Estimated by a model fitted to DFT

ML-predicted r2SCAN+rVV10 gives Fm-3m CoSi2(110) on Fd-3m Si(110) (remark: this method failed a lab check: work of separation) a work of separation of 3.15 J/m².
ML-predicted r2SCAN+rVV10 predicts that P63/mmc Tc(0001) on Pnma IrGe(001) has a work of separation of 3.66 J/m².
ML-predicted r2SCAN+rVV10 gives a film of Pnma PtSi(011) on Pnma PdSi(011) a work of separation of 2.92 J/m².
ML-predicted r2SCAN+rVV10 predicts that a film of I-42m Cu2CdSnTe4(001) on Fm-3m SrSe(100) has a work of separation of 0.54 J/m².
ML-predicted r2SCAN+rVV10 predicts that a film of Pm-3m BaNbO3(100) on Cmcm ZrGe2(010) has a work of separation of 2.15 J/m².
ML-predicted r2SCAN+rVV10 predicts that Fd-3m ZrW2(110) on Cc Cu2SiSe3(010) (remark: this method failed a lab check: work of separation) has a work of separation of 3.57 J/m².
ML-predicted r2SCAN+rVV10 predicts that a film of Fm-3m PbSe(111) on F-43m ZnS(111)A has a work of separation of 0.46 J/m².
ML-predicted r2SCAN+rVV10 gives Cmcm BaPdS2(110) on P63/mmc BN(0001) a work of separation of 0.3 J/m².
ML-predicted r2SCAN+rVV10 gives a film of Pm-3n V3Si(111) on P63/mmc Ti3Al(0001) a work of separation of 4 J/m².
ML-predicted r2SCAN+rVV10 predicts that I4/mmm La2BiO2(103) on Fm-3m CaO(100) (remark: this method failed a lab check: work of separation) has a work of separation of 0.74 J/m².
ML-predicted r2SCAN+rVV10 predicts that a film of Cmcm ScGe(111) on Fm-3m Cu(110) has a work of separation of 2.35 J/m².
ML-predicted r2SCAN+rVV10 predicts that Cmcm ZrGe2(001) on P-43m Cu3NbS4(100) (remark: this method failed a lab check: work of separation) has a work of separation of 1.29 J/m².
ML-predicted r2SCAN+rVV10 gives R-3m B(10-11) on Pnma TlAgTe(001) a work of separation of 1.73 J/m².
ML-predicted r2SCAN+rVV10 gives a film of Fd-3m Si(100) on I41/a CaMoO4(001) a work of separation of 1.49 J/m².
ML-predicted r2SCAN+rVV10 predicts that a film of P213 PdGa(110) on Pm-3m LuPd(100) has a work of separation of 3.41 J/m².
ML-predicted r2SCAN+rVV10 predicts that Pm-3m Ni3Si(110) on I-43d Sc4C3(110) (remark: this method failed a lab check: work of separation) has a work of separation of 3.89 J/m².
ML-predicted r2SCAN+rVV10 gives a film of P63/mmc Co(10-10) on Pmmn TaNi3(001) a work of separation of 4.99 J/m².
ML-predicted r2SCAN+rVV10 predicts that a film of P63/mmc CrSb(10-10) on R-3m KErS2(10-14) (remark: this method failed a lab check: work of separation) has a work of separation of 0.51 J/m².
ML-predicted r2SCAN+rVV10 gives a film of P-62m TaN(11-20) on C2/c SrGa4O7(100) (remark: this method failed a lab check: work of separation) a work of separation of 1.85 J/m².
ML-predicted r2SCAN+rVV10 gives Fm-3m PbS(111) on R-3m RbDyS2(0001) a work of separation of 0.84 J/m².
ML-predicted r2SCAN+rVV10 predicts that a film of I4/mmm Cs2HgO2(001) on Imma Zn2SnO4(001) [spinel (100)] has a work of separation of 1.07 J/m².
ML-predicted r2SCAN+rVV10 predicts that a film of Pm-3m SrHg(100) on P21/m Nb2Se3(10-1) has a work of separation of 1.55 J/m².
ML-predicted r2SCAN+rVV10 predicts that P6/mmm NdGa2(10-11) on Pnma BaCu2Se2(100) (remark: this method failed a lab check: work of separation) has a work of separation of 2.1 J/m².
ML-predicted r2SCAN+rVV10 gives the MgB2(10−11)–Sr(111) interface (remark: this method has passed no lab check, and failed one on pairs that react) a work of separation of 1.54 J/m².